{"formula": "Li3Pd2", "sg": "I4/mmm", "case": "(001) surface", "xc": "ML-r²SCAN", "surface formation energy [J/m^2]": 0.60}
{"formula": "Sr₂LuPaO₆", "sg": "P2₁/c", "xc": "ML-r²SCANh", "estimated energy gap [eV]": 4.72}
{"formula": "(010)-oriented Ba₈Sb₄O₁₇ surface", "sg": "Cm", "xc": "ML-r²SCAN", "surface formation energy [J/m^2]": 0.72}
{"formula": "Ge2SiBSe", "sg": "P63/mmc", "case": "(11-28) surface", "xc": "ML-r²SCAN", "surface formation energy [J/m^2]": 1.00}
{"formula": "interface between crystalline Ru₃ZrC₄ and a-HfO₂, with 4.5 interfacial O atoms per nm²", "xc": "ML-r²SCAN", "remark": "a learned potential made the glass", "unrelaxed Wad [J/m^2]": 3.12}
{"formula": "melt-quenched amorphous gallium-germanium-tellurium-selenium (16 at.% Ga, 37 at.% Ge, 25 at.% Te and 22 at.% Se)", "xc": "ML-r²SCAN+rVV10", "remark": "a learned potential made the glass", "Young's modulus E [GPa]": 35.9}
{"formula": "(101̄0)-oriented Er₂GaN surface", "sg": "P6₃/mmc", "xc": "ML-RPBE", "DFT (RPBE) adsorption energy for H* [eV]": -0.53}
{"formula": "ErCoSn", "sg": "Pnma", "xc": "ML-r²SCAN", "unscreened plasma frequency [eV]": 1.55}
{"formula": "melt-quenched amorphous (Si₀.₈₂Hf₀.₁₈)O₂", "xc": "ML-r²SCAN+rVV10", "remark": "a learned potential made the glass", "formation energy [eV per atom]": -3.07}
{"formula": "Fm-3m ErSb(100) on P42/mnm MoO2(101)", "xc": "ML-r²SCAN+rVV10", "remark": "this method failed a lab check", "work of separation per unit area [J/m^2]": 1.53}
{"formula": "(114)-oriented Zr₆Ta₃Bi₇O₃₀ surface", "sg": "I4̄2m", "xc": "ML-r²SCAN", "surface formation energy [J/m^2]": 1.05}
{"formula": "TaC (100)/Sr₃SiO (100) Schottky contact", "xc": "ML-r²SCAN+rVV10 with HSE06 band edges", "remark": "this method failed a lab check", "electron injection barrier [eV]": 0.87}
{"formula": "LiZn₂GaSe₄", "sg": "I4̄", "xc": "ML-r²SCAN+rVV10", "average electron effective mass [m₀]": 0.180}
{"formula": "(001)-oriented ZnAuF₃ surface", "sg": "Pmma", "xc": "ML-r²SCAN", "ionisation energy [eV]": 6.28}
{"formula": "MgRh on AlGaN2(10-10)", "xc": "ML-r²SCAN with HSE06 band edges", "remark": "this method failed a lab check", "electron injection barrier [eV]": 2.26}
{"formula": "Sc₃Nb₂Al₃Zn₁₈Co₂", "sg": "P3m1", "xc": "ML-r²SCAN", "unscreened plasma frequency [eV]": 2.21}
{"formula": "Mo (110) in contact with Nb₂C (011̄1)", "xc": "ML-r²SCAN+rVV10", "remark": "this method failed a lab check", "interface separation energy [J/m^2]": 4.53}
{"formula": "Bi (0001) in contact with CaTiO₃ (001)", "xc": "ML-r²SCAN+rVV10 with HSE06 band edges", "electron injection barrier [eV]": 0.67}
{"formula": "Na₂S (110)/BaMg₂P₂ (0001)", "xc": "ML-r²SCAN+rVV10", "remark": "this method failed a lab check", "work of separation per unit area [J/m^2]": 0.74}
{"formula": "YSO (Y₂SiO₅)", "sg": "Pnma", "xc": "ML-r²SCAN", "hole mass [m₀]": 2.80}
{"formula": "Fe (110) in contact with CoSi₂ (111)", "xc": "ML-r²SCAN+rVV10", "remark": "this method failed a lab check", "interface separation energy [J/m^2]": 4.17}
{"formula": "NbSe₂ (0001)/CuInS₂ (110)", "xc": "ML-r²SCAN+rVV10", "remark": "this method failed a lab check", "work of separation per unit area [J/m^2]": 0.37}
{"formula": "Li2MgNiSi2O7", "sg": "P312", "case": "(0001) surface", "xc": "ML-r²SCAN+U", "surface formation energy [J/m^2]": 1.23}
{"formula": "PdTbCu2Sb2", "sg": "P-3m1", "xc": "ML-r²SCAN", "bulk resistivity at room temperature [micro-ohm cm]": 30.7}
{"formula": "Ga₂Rh₃HS₆", "sg": "P3̄c1", "xc": "ML-r²SCAN+rVV10", "E_f [eV per atom]": -0.58}
{"formula": "PrTeI", "sg": "Pmmn", "case": "Hᵢ center", "xc": "an ML model of the study of a defect (r²SCAN+rVV10, against HSE06's band edges)", "remark": "further charges may be stable", "mid-gap defect formation energy in the most favourable chemical-potential limit [eV]": 1.68}
{"formula": "Rh₄Bi₂O₉", "sg": "P1", "xc": "ML-r²SCANh", "static relative permittivity": 20.7}
{"formula": "Li₃Ca₂TaO₆", "sg": "C2/m", "xc": "ML-r²SCAN", "average electron effective mass [m₀]": 1.43}
{"formula": "ZrS₃ monolayer in contact with graphite", "xc": "ML-r²SCAN+rVV10", "work per unit area to rigidly separate the interface [J/m^2]": 0.32}
{"formula": "Ta3GaN", "sg": "Pm-3m", "case": "(110) surface", "xc": "ML-r²SCAN", "surface formation energy [J/m^2]": 1.83}
{"formula": "melt-quenched amorphous Si-Na-O (cation ratio Si:Na = 64:36)", "xc": "ML-r²SCAN", "remark": "a learned potential made the glass", "zero-frequency dielectric constant": 5.45}
{"formula": "C2HN3", "sg": "P63/mcm", "case": "N on H's site", "xc": "ML-HSE", "remark": "further charges may be stable", "(0/+1) CTL above the VBM [eV]": 0.62}